| Formula | Space group | Theory | Result |
|---|---|---|---|
| Cs2CaHgSbAs | R32 | ML-r2SCAN+rVV10 | effective mass of a hole (m*_h) 1.08 m_e |
| KRb3Li3Fe8AgCl32 | P1 | ML-r2SCAN+U+rVV10 | effective mass of a hole (m*_h) 17.0 m_e |
| Ga3SbAs2 | Imm2 | ML-HSE06 with spin-orbit coupling where it matters, averaged at 300 K, over all directions | HSE06 mean hole effective mass m_h* 0.272 m_e |
| CuGa5Te8 | P-42m | ML-r2SCAN+rVV10 | effective mass of a hole (m*_h) 0.62 m_e |
| LaBO2Te | Cmc21 | ML-DFT (r2SCAN) | effective mass of a hole (m*_h) 0.58 m_e |
| Na2Pd(OH)6 | P-3 | ML-r2SCAN+rVV10 | effective mass of a hole (m*_h) 4.4 m_e |
| O2H8Cl2N4NiS2 | Cc | ML-r2SCAN+rVV10 | effective mass of a hole (m*_h) 5.7 m_e |
| Bi15ScZr16O56 | R-3m | ML-DFT (r2SCAN) | effective mass of a hole (m*_h) 2.71 m_e |